Machine-learning estimates, not calculations

At the ML-estimated HSE06 level, Be at an interstitial site paired with one Be atom in an interstitial position at nearest-neighbour distance in SiGe, ordered as zinc blende (the real alloy is random) shows a binding energy for all-neutral constituents of 0.81 eV.